Values estimated by a neural network for materials that may not exist

Formula	Space group	System	Functional	Remark	Result
a-Al0.57La0.27Si0.16O0.74N0.56	-	-	ML-r2SCAN+rVV10	a learned potential made the glass	E 129 GPa
InGe9N9	P3m1, No. 156	-	ML-GGA-PBEsol	-	E_f -0.06 eV/atom
CuZn3InS5	P1, No. 1	zinc-site niobium (Nb_Zn)	ML-HSE	further charges may be stable	ε(-1/0) − Ev 2.21 eV
MgSiN2	Pm	N vacancy, in the growth that favours it most	ML-r2SCAN with HSE06 band edges	further charges may be stable	defect formation energy at mid-gap 1.96 eV
TbCu2SbAs2	P63mc	-	ML-r²SCAN	-	ρ(300 K) 47 μΩ cm
Er2GaTe	Cmcm, No. 63	Te–Er antisite pair, charge: 0	ML-r2SCAN+rVV10	-	total energy change on exchanging the positions of two nearby atoms 5.23 eV
Pt(001) on Pt2Si(112) (ThH2 structure)	-	-	ML-r2SCAN+rVV10	this method failed a lab check	W_sep 3.79 J/m^2
Ba in the W matrix (T = 800 K)	-	-	ML-r²SCAN	-	Gibbs energy of GB segregation -3.06 eV
CuZn (110)/single-layer PtSe2 junction	-	-	ML-r2SCAN+rVV10	-	unrelaxed work of separation W_sep 0.92 J/m^2
Y0.5Bi0.5Al0.75Sc0.25O3/PbZrxGe1−xO3 (x = 0.25) heterojunction on a (001) CaTiO3 substrate	-	-	an ML model of a dielectric-dependent hybrid+SOC	this method failed a lab check	hole barrier from Y0.5Bi0.5Al0.75Sc0.25O3 into PbZr0.25Ge0.75O3 0.13 eV
As2Se3 (010)/As2Te3 (001) junction	-	-	ML-r2SCAN+rVV10	this method failed a lab check	W_sep 0.30 J/m^2
a-Te47Si23Se19Ga11	-	-	ML-r2SCAN+D3	a learned potential made the glass	formation energy -0.16 eV/atom